# Machine-learning estimates

Formula; Space group; Functional; Birefringence (λ = 589 nm)
MoCu2AlBaN5; Pbcm, No. 57; ML-r²SCAN shifted to the HSE06 gap; 0.37
Ag6Co2La3H18O3; P2_1/m, No. 11; ML-r²SCAN shifted to the HSE06 gap; 0.32
IrFr3F6; C2/m, No. 12; ML-r²SCAN shifted to the HSE06 gap; 0.0048
PbSnNi6Li5F21; P1, No. 1; ML-r²SCAN shifted to the HSE06 gap; 0.0247
AgFrI2; Pnma, No. 62; ML-r²SCAN shifted to the HSE06 gap + spin-orbit coupling; 0.057
Si7SnGe8O24; C2/c, No. 15; ML-r²SCAN+U shifted to the HSE06 gap; 0.052
Y2SrP2O7; R32, No. 155; ML-r²SCAN shifted to the HSE06 gap; 0.056
MnSr3H7; Imm2, No. 44; ML-r²SCAN shifted to the HSE06 gap; 0.067
C11H11PbN3O8; P-1; ML-r²SCAN+rVV10 shifted to the HSE06 gap; 0.42
ScGdSIO4F; P-1, No. 2; ML-r²SCAN shifted to the HSE06 gap; 0.164
YLuTlBiO6; Pc; ML-r²SCAN shifted to the HSE06 gap; 0.069
SrAgCrSe3; P21/m; ML-r²SCAN shifted to the HSE06 gap; 0.42
ZnC2H6; P21/c; ML-r²SCAN+rVV10 shifted to the HSE06 gap; 0.085
Na3FeH7; P42/mnm; ML-r²SCAN shifted to the HSE06 gap; 0.0142
NiH6Br2; C2/m, No. 12; ML-r²SCAN+rVV10 shifted to the HSE06 gap; 0.215
C18H16F4Sb2; P-1, No. 2; ML-r²SCAN+rVV10 shifted to the HSE06 gap; 0.36
CsLuSe2O8; R-3, No. 148; ML-r²SCAN shifted to the HSE06 gap; 0.0170
TaBaAsO6; P312, No. 149; ML-r²SCAN shifted to the HSE06 gap; 0.091
LaNaTeSe; R3m, No. 160; ML-r²SCAN+rVV10 shifted to the HSE06 gap; 0.215
barium pyroborate; P1, No. 1; ML-r²SCAN shifted to the HSE06 gap; 0.060
Mo4Mn3Li3Cl18; P6_3/mmc, No. 194; ML-r²SCAN+U+rVV10 shifted to the HSE06 gap; 0.037
Ga6Cd2CaO12; P4/mmm, No. 123; ML-r²SCAN+rVV10 shifted to the HSE06 gap; 0.0098
TiBaLa2O6; R-3, No. 148; ML-r²SCAN shifted to the HSE06 gap; 0.080
Zr2AgNa3Se6; C2/m, No. 12; ML-r²SCAN shifted to the HSE06 gap; 0.74